Estimates, from a fitted model

For each compound: ML-estimated band-gap energy [electronvolts]; ML-estimated temperature of fusion [K]
Y<sub>3</sub>BiS<sub>6</sub> (yttrium bismuth sulfide), 1.60 1647
BaRu0.22Fe0.78O3, 0.80 1585
CsPb<sub>2</sub>Cl<sub>2.6</sub>Br<sub>2.4</sub>, 4.05 731
Bi2GdO4Cl0.6Br0.4, 2.36 1434
Al<sub>0.8</sub>In<sub>0.2</sub>As (aluminum indium arsenide), 2.15 1586
CsTi0.8W1.2O6 (Fd-3m), 3.24 1511
Zn<sub>0.5</sub>Cd<sub>0.61</sub>Se<sub>0.39</sub>S<sub>0.5</sub>, 2.04 1402
Sn<sub>0.42</sub>Sr<sub>0.58</sub>S (tin strontium sulfide), 1.95 1269
Ru<sub>0.85</sub>Ir<sub>0.15</sub>Se<sub>2</sub> (ruthenium iridium selenide), 0.75 1606
Pb<sub>0.85</sub>Ge<sub>0.15</sub>Se, 0.26 1163
EuNbCsS<sub>3</sub> (europium niobium cesium sulfide), 1.19 1553
RbBi3(ClO2)2, 3.15 1015
C<sub>2</sub>K<sub>2</sub>Rh, 1.92 1156
CrBaTeF, 1.33 1458
GaPbO<sub>2</sub>Br, 3.41 1083
SrV<sub>2</sub>ZnO<sub>7</sub> (strontium vanadium zinc oxide), 2.71 1219